Machine-learning estimates, not calculations

Calculations on substitutional Cu on the Hf site immediately neighbouring Br substituting for O in HfZrO4 (Pc) (an ordered alloy) with ML-estimated HSE06 yield a pair binding energy (Br_O(+1) + Cu_Hf(-3) → Br_O–Cu_Hf(-2)) of 1.83 eV. With ML-HSE06, we obtain for a complex of C replacing a Hf atom and F on the O site in monoclinic HfO2 an energy released by the reaction C_Hf(-2) + F_O(+1) → C_Hf–F_O(-1) of 1.13 eV.